AuCu contact to c-BN(110)
functional: ML-DFT-r2SCAN
energy per unit interface area: 3.8 J m-2

Pd₂Ga contact to GaAs(100)
functional: ML-DFT-r2SCAN
energy per unit interface area: 0.9 J m-2

Co₂Si contact to GaN(0001̄)
functional: ML-DFT-r2SCAN
energy per unit interface area: 2.2 J m-2

LaRh3 on InAlAs2(001)
functional: ML-DFT-r2SCAN
energy per unit interface area: -0.4 J m-2

NbGe2 on N-terminated diamond(001)
functional: ML-DFT-r2SCAN
energy per unit interface area: 3.5 J m-2

Gd₃Si₅ contact to O-terminated diamond(100)
functional: ML-DFT-r2SCAN
energy per unit interface area: -3.4 J m-2

NbSi₂ contact to InAlAs₂(001)
functional: ML-DFT-r2SCAN
energy per unit interface area: 1.5 J m-2

Pt₃Ga contact to ZnS(110)
functional: ML-DFT-r2SCAN
energy per unit interface area: 1.1 J m-2

V₃Pd contact to 3C-SiC(110)
functional: ML-DFT-r2SCAN
energy per unit interface area: 1.8 J m-2

ScNi₂ contact to Ge(110)
functional: ML-DFT-r2SCAN
energy per unit interface area: 0.0 J m-2

Os contact to In₂AsP(110)
functional: ML-DFT-r2SCAN
energy per unit interface area: 1.6 J m-2

PtSn4 on Si(111), with segregated Pt
functional: ML-DFT-r2SCAN
energy per unit interface area: 0.1 J m-2

Rh₂Si contact to GaP(100)
functional: ML-DFT-r2SCAN
energy per unit interface area: 0.9 J m-2

VAu2 on 3C-SiC(110)
functional: ML-DFT-r2SCAN
energy per unit interface area: 1.9 J m-2

Rh₂Si contact to H-terminated diamond(110)
functional: ML-DFT-r2SCAN
energy per unit interface area: 0.8 J m-2

LuB2 on Ge(110)
functional: ML-DFT-r2SCAN
energy per unit interface area: 1.0 J m-2

Zn contact to InGaAs₂(001)
functional: ML-DFT-r2SCAN
energy per unit interface area: 0.5 J m-2

TaB₂ contact to CdZnTe₂(110)
functional: ML-DFT-r2SCAN
energy per unit interface area: 1.3 J m-2

Nb₃Ir contact to CdSe(0001̄)
functional: ML-DFT-r2SCAN
energy per unit interface area: 0.6 J m-2

Pt₅Ga₃ contact to AlGaN₂(101̄0)
functional: ML-DFT-r2SCAN
energy per unit interface area: 1.3 J m-2

Hf₂Ga contact to Cd₂SeTe(001)
functional: ML-DFT-r2SCAN
energy per unit interface area: 0.0 J m-2

WC contact to SiGe(110)
functional: ML-DFT-r2SCAN
energy per unit interface area: 2.4 J m-2

Er₃Si₅ contact to GaN(0001̄)
functional: ML-DFT-r2SCAN
energy per unit interface area: 0.1 J m-2

Pd2B on BeTe(001)
functional: ML-DFT-r2SCAN
energy per unit interface area: 0.7 J m-2

LuSi contact to GaN(0001)
functional: ML-DFT-r2SCAN
energy per unit interface area: 0.1 J m-2

YSe contact to ZnS(001)
functional: ML-DFT-r2SCAN
energy per unit interface area: -1.1 J m-2

AuCu on Ge(110)
functional: ML-DFT-r2SCAN
energy per unit interface area: 0.7 J m-2

PdSn₃ contact to AlGaN₂(0001)
functional: ML-DFT-r2SCAN
energy per unit interface area: 1.3 J m-2

Zr₃Ir contact to ZnS(110)
functional: ML-DFT-r2SCAN
energy per unit interface area: -0.6 J m-2

VRh contact to Si(100), with Se segregation
functional: ML-DFT-r2SCAN
energy per unit interface area: -0.3 J m-2

ErSi contact to Ga₂AsSb(001)
functional: ML-DFT-r2SCAN
energy per unit interface area: -0.1 J m-2

WC contact to InAlP₂(110)
functional: ML-DFT-r2SCAN
energy per unit interface area: 2.4 J m-2